tetragonal CuIn3P2Te2 (space group P-4m2), C on the P site, in the growth that favours it most by ML-r2SCAN+rVV10 with HSE06 band edges (remark: further charges may be stable) => defect formation energy at the valence band maximum (q = -1) 2.92 eV
tetragonal ordered In0.5Ga0.5P (space group I-42d), Mg on the Ga site, in the growth that favours it most by ML-r2SCAN with HSE06 band edges (remark: further charges may be stable) => defect formation energy at the valence band maximum (q = -1) 1.24 eV
monoclinic CaGdScNb2O9 (space group Pm), N on the O site, in the growth that favours it most by ML-r2SCAN with HSE06 band edges (remark: further charges may be stable) => defect formation energy at the valence band maximum (q = -1) 4.28 eV
Cs3AsSe4 (space group Pnma), Zr on Se's site, in the growth that favours it most by ML-r2SCAN+rVV10 with HSE06 band edges (remark: further charges may be stable) => defect formation energy at the valence band maximum (q = -1) 6.15 eV
monoclinic ZnSiAsP (space group Cc), O on the As site, in the growth that favours it most by ML-r2SCAN with HSE06 band edges (remark: further charges may be stable) => defect formation energy at the valence band maximum (q = -1) 3.91 eV
tetragonal ZnBi2O4 (space group P42/mbc), Sn on the Bi site, in the growth that favours it most by ML-r2SCAN with HSE06 band edges (remark: further charges may be stable) => defect formation energy at the valence band maximum (q = -1) 3.68 eV
rhombohedral ordered Ga0.5Al0.5Sb (space group R3m), vacancy on the Al sublattice, in the growth that favours it most by ML-r2SCAN+rVV10 with HSE06 band edges (remark: further charges may be stable) => defect formation energy at the valence band maximum (q = -1) 2.76 eV
monoclinic Cu3POSe3 (space group Cm), N on the O site, in the growth that favours it most by ML-r2SCAN with HSE06 band edges (remark: further charges may be stable) => defect formation energy at the valence band maximum (q = -1) 1.42 eV
orthorhombic Na2Co2Se2S3 (space group Fdd2), P on the S site, in the growth that favours it most by ML-r2SCAN with HSE06 band edges (remark: further charges may be stable) => defect formation energy at the valence band maximum (q = -1) 2.37 eV
tetragonal CuZn2GaSe4 (space group I-42m), Gd on the Ga site, in the growth that favours it most by ML-r2SCAN with HSE06 band edges (remark: further charges may be stable) => defect formation energy at the valence band maximum (q = -1) 4.04 eV
trigonal MgZnSeS (space group P3m1), Mn on the Zn site, in the growth that favours it most by ML-r2SCAN with HSE06 band edges (remark: further charges may be stable) => defect formation energy at the valence band maximum (q = -1) 3.60 eV
Ag2Al2TeS3 (space group C2), Ag vacancy, in the growth that favours it most by ML-r2SCAN+rVV10 with HSE06 band edges (remark: further charges may be stable) => defect formation energy at the valence band maximum (q = -1) 1.53 eV
YSbSe3 (space group P21/m), Zn on Sb's site, in the growth that favours it most by ML-r2SCAN+rVV10 with HSE06 band edges (remark: further charges may be stable) => defect formation energy at the valence band maximum (q = -1) 1.09 eV
monoclinic P2Te2S (space group C2/m), F on the S site, in the growth that favours it most by ML-r2SCAN+rVV10 with HSE06 band edges (remark: further charges may be stable) => defect formation energy at the valence band maximum (q = -1) 1.41 eV
monoclinic CaInSiO4Br (space group C2/c), Mg on the In site, in the growth that favours it most by ML-r2SCAN with HSE06 band edges (remark: further charges may be stable) => defect formation energy at the valence band maximum (q = -1) 2.85 eV
tetragonal Cu2InAlTe4 (space group I-42m), N on the Te site, in the growth that favours it most by ML-r2SCAN+rVV10 with HSE06 band edges (remark: further charges may be stable) => defect formation energy at the valence band maximum (q = -1) 3.88 eV
rhombohedral AlInGeSe4 (space group R3), N on the Se site, in the growth that favours it most by ML-r2SCAN+rVV10 with HSE06 band edges (remark: further charges may be stable) => defect formation energy at the valence band maximum (q = -1) 2.95 eV
orthorhombic BaSSe3O9 (space group P212121), Ba-on-S antisite defect, in the growth that favours it most by ML-r2SCAN with HSE06 band edges (remark: further charges may be stable) => defect formation energy at the valence band maximum (q = -1) 6.38 eV
hexagonal Al5C3N (space group P63/mmc), native C interstitial, in the growth that favours it most by ML-r2SCAN with HSE06 band edges (remark: further charges may be stable) => defect formation energy at the valence band maximum (q = -1) 5.23 eV
tetragonal ordered In0.5Al0.5P (space group I-42d), vacancy on the In sublattice, in the growth that favours it most by ML-r2SCAN with HSE06 band edges (remark: further charges may be stable) => defect formation energy at the valence band maximum (q = -1) 4.73 eV
zircon (ZrSiO4), N on the O site, in the growth that favours it most by ML-r2SCAN with HSE06 band edges (remark: further charges may be stable) => defect formation energy at the valence band maximum (q = -1) 4.80 eV
monoclinic CuNb3O8 (space group P21/c), W on the Nb site, in the growth that favours it most by ML-r2SCAN with HSE06 band edges (remark: further charges may be stable) => defect formation energy at the valence band maximum (q = -1) 2.84 eV
monoclinic Sb2S3 (space group C2/m), C on the Sb site, in the growth that favours it most by ML-r2SCAN+rVV10 with HSE06 band edges (remark: further charges may be stable) => defect formation energy at the valence band maximum (q = -1) 3.14 eV
monoclinic LaSnP5Au2O17 (space group P21), vacancy on the La sublattice, in the growth that favours it most by ML-r2SCAN with HSE06 band edges (remark: further charges may be stable) => defect formation energy at the valence band maximum (q = -1) 5.47 eV